Machine-learning estimates for possibly hypothetical materials (not calculations)

| crystal | space group | theory | predicted least direct gap with spin-orbit coupling [eV] |
|---|---|---|---|
| Sc$_{2}$Bi$_{4}$S$_{9}$ | P2$_{1}$/c, no. 14 | ML-DFT-HSE06 | 1.59 |
| SeOF$_{2}$ (seleninyl fluoride) | P2$_{1}$, no. 4 | ML-r²SCAN+rVV10 | 5.00 |
| Sr$_{2}$CaWO$_{6}$ | P2$_{1}$/c, no. 14 | ML-DFT-HSE06 | 4.62 |
| BeN$_{6}$O$_{14}$ | Fdd2, no. 43 | ML-r²SCAN+rVV10 | 2.71 |
| MgNb$_{2}$P$_{2}$Ir$_{2}$S$_{9}$O$_{6}$ | Cmce, no. 64 | ML-DFT-HSE06 | 2.34 |
| Bi$_{3}$AlTe$_{6}$ | Cmc2$_{1}$, no. 36 | ML-r²SCAN+rVV10 | 0.29 |
| Li7H8Cl3N4ORe | P-1 | ML-DFT-HSE06 | 3.36 |
| Rb$_{3}$Mg$_{2}$Cl$_{7}$ | I4/mmm, no. 139 | ML-DFT-HSE06 | 6.25 |
| Tl$_{2}$AgTaS$_{4}$ | Fddd, no. 70 | ML-DFT-HSE06 | 2.81 |
| TlSrLaBr6 | P-31c | ML-DFT-HSE06 | 4.58 |
| LaBi3S6 | P21/m | ML-r²SCAN+rVV10 | 1.11 |
| ZnSbCl$_{7}$ | P2$_{1}$, no. 4 | ML-r²SCAN+rVV10 | 1.95 |
| C14H20Cl3IN2 | C2/c | ML-r²SCAN+rVV10 | 2.82 |
| MgAl4Cd3In4Te16 | C2 | ML-r²SCAN+rVV10 | 1.29 |
| SrAcAl$_{3}$O$_{7}$ | I2$_{1}$3, no. 199 | ML-DFT-r2SCAN | 4.75 |
| Fe$_{4}$NiBi$_{2}$P$_{2}$O$_{15}$ | P222, no. 16 | ML-DFT-r2SCAN | 1.62 |